# ML estimates (not calculations)

ML-r2SCAN shifted to the HSE06 gap predicts that Ag2HfTeO6 (Fm-3m, No. 225) has an absorption threshold for vertical transitions at α = 1 μm⁻¹ of 4.49 eV.

ML-r2SCAN shifted to the HSE06 gap + spin-orbit coupling gives KHg5Br11 (C2/m, No. 12) an absorption threshold for vertical transitions at α = 1 μm⁻¹ of 3.25 eV.

ML-r2SCAN+U shifted to the HSE06 gap gives KCa6Pu3In2O18 (P-1, No. 2) an absorption threshold for vertical transitions at α = 1 μm⁻¹ of 2.67 eV.

ML-r2SCAN+U shifted to the HSE06 gap predicts that Ti2TeO6 (P-31m, No. 162) has an absorption threshold for vertical transitions at α = 1 μm⁻¹ of 2.31 eV.

ML-r2SCAN+rVV10 shifted to the HSE06 gap gives Li2PbPaBr8 (Pmn21, No. 31) an absorption threshold for vertical transitions at α = 1 μm⁻¹ of 4.27 eV.

ML-r2SCAN+rVV10 shifted to the HSE06 gap gives CuGaP2Cl4 (Ccce, No. 68) an absorption threshold for vertical transitions at α = 1 μm⁻¹ of 3.88 eV.

ML-r2SCAN+U shifted to the HSE06 gap gives Al4Co4S3O9 (P21, No. 4) an absorption threshold for vertical transitions at α = 1 μm⁻¹ of 2.63 eV.

ML-r2SCAN+U shifted to the HSE06 gap predicts that Mg2AlV3O11 (P-1, No. 2) has an absorption threshold for vertical transitions at α = 1 μm⁻¹ of 4.44 eV.